Estimates for ideal, clean interfaces

Sn(100) deposited on TiAl-terminated antiperovskite-structured Ti₃AlN(001) by ML-estimated r2SCAN+rVV10 (remark: this method has passed no lab check, and failed one on pairs that react) -> interfacial work of separation 2.2 J m⁻²
Cu3Au-type PaIr₃(100) grown on orthorhombic Sr₂Nb₂O₇(010) by ML-estimated r2SCAN+rVV10 (remark: this method failed a lab check: work of separation) -> interfacial work of separation 1.6 J m⁻²
tetragonal ZrO₂(001) grown on triclinic HfZrO₄(001) [baddeleyite (001)] by ML-estimated r2SCAN+rVV10 -> interfacial work of separation 3.5 J m⁻²
pyrochlore Lu₂Sn₂O₇(110) grown on half-Heusler LiAlGe(110) by ML-estimated r2SCAN+rVV10 -> interfacial work of separation 1.4 J m⁻²
α-Al(100) grown on TiSi₂(010) [Fddd] by ML-estimated r2SCAN+rVV10 -> interfacial work of separation 2.4 J m⁻²
orthorhombic ZrTe₅(021) grown on bcc Nb(110) by ML-estimated r2SCAN+rVV10 -> interfacial work of separation 2.1 J m⁻²
Sn(100) deposited on molybdite-structured MoO₃(100) by ML-estimated r2SCAN+rVV10 (remark: this method failed a lab check: a work of adhesion's change between two substrates) -> interfacial work of separation 0.6 J m⁻²